Machine-learning estimates, not calculations

Pd (110) [Fm-3m]/SrHfO3 (001) [Pnma] stack / ML-r2SCAN+rVV10 (remark: this method failed a lab check: work of separation) / work of separation 1.67 J/m²
Ti2GaN (0001) [P6_3/mmc]/CoB (001) [Pnma] stack / ML-r2SCAN+rVV10 / work of separation 6.41 J/m²